- MgAu(100) [Pm-3m]/LaN(100) [Fm-3m]: ML-r²SCAN+rVV10 with HSE06 band edges (remark: this method failed a lab check) electron barrier -0.34 eV
- PdZr₂Ga in Cmcm: ML-r2SCAN meta-GGA predicted band gap 0.00 eV
- Sr₂Sn₂Se₅ in P2₁/c, selenium vacancy: ML-HSE06 hybrid DFT (remark: further charges may be stable) transition level above valence band (+1/0) 0.51 eV
- Sr₃Y₁₂Zn in P-3m1: ML-r2SCAN meta-GGA energy of formation 0.05 eV/atom
- Ba₂AcAlGe₂ in Ibam: ML-r2SCAN meta-GGA energy of formation -0.60 eV/atom
- Ag₂GaCrO₄ in P-3m1: ML-r²SCAN+U and HSE06 static permittivity 9.5
- MgAl₂Sb₂S in Cmc2₁, temperature: 300: ML-r2SCAN meta-GGA mean lattice thermal conductivity with one isotope of each element at 300 K by the Boltzmann equation in r2SCAN 11.3 W/(m K)
- BaAg₆Zn₄ in P-6m2, (21-30) face: ML-r2SCAN meta-GGA surface energy 0.85 J/m2
- AgZn₂ScS₄ in I-42m: ML-r2SCAN meta-GGA bulk modulus 68 GPa
- SrCaGeS₂O₁₀ in P-1, at T = 300 K: ML-r2SCAN meta-GGA isotopically pure lattice thermal conductivity 1.91 W/(m K)
- BaMg(SeO3)2 in P21/c: ML-r2SCAN meta-GGA static permittivity 8.9
- Na₂LiU₃Fe₃O₁₈ in Pmm2: ML-HSE06 hybrid DFT predicted band gap 1.69 eV
- a-(HfO₂)₀.₆₂₈(SrO)₀.₁₆₈(SiO₂)₀.₁₅₇(Nb₂O₅)₀.₀₄₇: ML-r2SCAN meta-GGA (remark: a learned potential made the glass) static dielectric constant 15.1
- La₃Pr₃FeRhC₆ in P-62m, (11-22) face: ML-r2SCAN meta-GGA surface energy 1.09 J/m2
- Cs₂HgGeSe₄ in I-42m: ML-HSE06+D3 energy of formation -0.83 eV/atom
- Co(100) [Fm-3m]/TaON(100) [P2₁/c]: ML-r²SCAN+rVV10 with HSE06 band edges (remark: this method failed a lab check) electron barrier 0.45 eV
- NaAg₃Zn₂Cl₈ in Pmn2₁: ML-r2SCAN meta-GGA energy of formation -1.17 eV/atom
- a-(Ta₂O₅)₀.₄₆(SrO)₀.₄₂₃(SiO₂)₀.₁₁₇: ML-r²SCAN+rVV10 (remark: a learned potential made the glass) formation energy -3.16 eV/atom
- HgW2Te4 in R-3m, (01-15) surface, from the bulk band edges: ML-r²SCAN+rVV10 ionization energy 4.85 eV
- K₂HgSnSe₄ in I-42m: ML-r2SCAN meta-GGA predicted band gap 1.76 eV
- a-Ge₂₇B₃₈C₉H₂₆ (at.%, 2.658 g/cm3): ML-r²SCAN+rVV10 (remark: a learned potential made the glass) formation energy 0.33 eV/atom
- Ti₁₀Ga₆C in P-31m: ML-r2SCAN meta-GGA energy of formation -0.59 eV/atom
- C12H12Cu3N8 in P-1, (01-3) surface: ML-r²SCAN+rVV10 ionization energy 5.10 eV
- Mn4N25O40 in P2/m, (001) surface: ML-r2SCAN meta-GGA adsorption energy of F by r2SCAN 0.74 eV
- Ca₂ScAlO₅ in Ima2: ML-HSE06, on the structure from r²SCAN+U electronic permittivity 3.34
- junction between Al₀.₃₁₂₅Ga₀.₆₈₇₅As and Si₀.₉₀₆₂₅Ge₀.₀₉₃₇₅ grown on Si₀.₇₅Ge₀.₂₅(110): ML-HSE06 with spin–orbit coupling (remark: this method failed a lab check) electron barrier from the first layer into the second -0.39 eV
- Ba₃Ca₉Al₆B₂N₁₆ in P2₁2₁2₁: ML-r2SCAN meta-GGA static permittivity 16.7
- LiAgGeO₂ in Iba2, zirconium atom occupying a lithium lattice site, defect formation energy minimized over growth conditions: ML-r²SCAN with HSE06 band edges (remark: further charges may be stable) formation energy with Fermi level in mid gap 4.59 eV
- CsLiB₂C₁₄ in Cmcm: ML-r2SCAN meta-GGA energy of formation -0.13 eV/atom
- ZnPt₂Cu in Pmmn: ML-r2SCAN meta-GGA plasma frequency 6.37 eV
- C₁₀P₁₇ in P-1, (-2 1 1) face: ML-r²SCAN+rVV10 surface energy 0.77 J/m2
- Cd4BeSe5 in I-4: ML-r²SCAN+rVV10 hole mass 0.77 m_e